OsAs2(010) [Pnnm]/tungsten diselenide (0001) [P63/mmc] junction / ML-r2SCAN+rVV10 with HSE06 band edges / valence band step from the substrate to the film -0.55 eV
La2MnNi9 in P4/mmm / ML-r2SCAN / compression modulus 128 GPa